crystal	space group	theory	remark	result
a-Sb43Ge18Se39	-	an ML model of a learned potential	-	density 5.32 g/cm3
BaSb2V2O11	R-3m	ML-r²SCAN	-	formation energy per atom -2.28 eV/atom
Sr2Be4Mn5PbO18	P-3	ML-r2SCAN+U	-	bulk modulus 161 GPa
amorphous Fe64P25Mo11	-	ML-r²SCAN	a learned potential made the glass; the modulus is about 15% above a fully relaxed glass's	Young's modulus E 152 GPa